Estimates, from a fitted model

compound | ML-estimated energy gap [eV]
CsNaW3O10: 3.46
Ca4V2S6O21: 2.87
SrCaFe2Si2N6: 1.61
CuIn0.27Ga0.73S1.63Se0.37: 1.93
PbTi0.78Hf0.22O3: 3.79
Co3Si3O10H1.2K0.8: 3.72
CsNa2P: 1.03
ZrAg4Se4 [P-1]: 1.33